Estimates, from a fitted model

For each compound: ML-estimated band gap energy [eV]; ML-estimated high-frequency dielectric constant; ML-estimated formation enthalpy [eV/atom]; ML-estimated Debye temperature [K]
BaAg2Ge0.92Si0.08S4 = 2.09, 5.8, -0.9, 213
B2MoBr2O11 = 3.10, 3.62, -1.1, 296
K$_{0.83}$Na$_{0.17}$TcO$_{4}$ = 3.43, 3.17, -1.7, 245
RbY$_{0.02}$Sm$_{0.98}$C$_{2}$O$_{6}$ = 5.65, 2.79, -2.4, 333
Y$_{0.64}$In$_{0.13}$B$_{0.184}$Cr$_{0.046}$N = 2.14, 6.1, -1.4, 459
Sr$_{2}$SmAsO$_{6}$ = 4.38, 3.65, -3.0, 460
La0.96Fe0.25Bi0.75O3 = 2.27, 5.4, -2.5, 308
P2$_{1}$/m CaBiBrTe$_{2}$ = 0.73, 10.5, -1.1, 158
VBi$_{3}$Se$_{2}$O$_{11}$ = 2.82, 5.2, -1.4, 265
Ca2PbGeS4 = 2.10, 6.7, -1.4, 255
ZrHgTe6SeCl7 = 1.63, 6.7, -0.80, 160
LiYTe2O6 = 3.86, 3.85, -2.1, 301
Cs$_{0.55}$Rb$_{0.45}$SnI$_{3}$ = 1.41, 6.1, -1.0, 115
Zn$_{0.99}$Al$_{0.01}$O = 3.32, 3.70, -1.8, 428
LiTb(SiO$_{3}$)$_{2}$ = 7.20, 2.90, -3.3, 537
LiCdBiMoO$_{5}$ = 2.48, 5.1, -1.7, 305
Pr$_{2}$Si$_{2.62}$Al$_{0.38}$O$_{3.5}$N$_{3.5}$ = 4.62, 3.96, -2.5, 524
La$_{2}$Ti$_{2}$Si$_{3}$S$_{6}$O$_{25}$ = 3.39, 3.29, -2.4, 416
Ni(CAs)2 = 1.01, 9.1, 0.52, 261
Pb$_{2}$SeS$_{5}$ = 1.49, 9.2, -0.32, 180
CsSn$_{0.02}$Ge$_{0.98}$Br$_{3}$ = 2.38, 4.93, -1.3, 143
Sc(CsS)$_{3}$ = 3.32, 3.68, -1.7, 156
Ba$_{2}$CoGe$_{2}$OS$_{6}$ = 2.51, 4.45, -1.4, 252
In$_{1.87}$Ga$_{0.13}$HgSe$_{4}$ = 1.42, 7.6, -0.54, 173
NaLaO$_{2}$ (sodium lanthanum oxide) = 5.24, 3.58, -3.0, 380
Cd$_{0.67}$Mg$_{0.33}$Se = 2.52, 5.3, -1.0, 198
Cs$_{2}$Mn$_{0.09}$Hg$_{5.91}$S$_{7}$ = 1.57, 6.2, -0.54, 143
Pnma RbLa(TeO$_{3}$)$_{2}$ = 3.74, 3.63, -2.0, 240
K$_{0.89}$GaCu$_{0.11}$O$_{2}$ = 2.99, 2.79, -2.1, 352
Ca$_{1.84}$Sr$_{0.16}$MgBi$_{2}$ = 0.27, 12.1, -0.8, 203
LiTeO3 = 3.57, 3.94, -1.6, 415
InGaNi$_{3}$O$_{6}$ = 2.94, 4.22, -1.6, 479